Estimated by a model fitted to DFT

compound & theory & remark & work of interfacial separation [J/m^2] \\
\hline
Fd$\bar{3}$m YPt$_{2}$ (111) on a Cmcm Al$_{2}$TiO$_{5}$ (010) substrate & estimated r²SCAN+rVV10 & this method failed a lab check: work of separation & 1.83 \\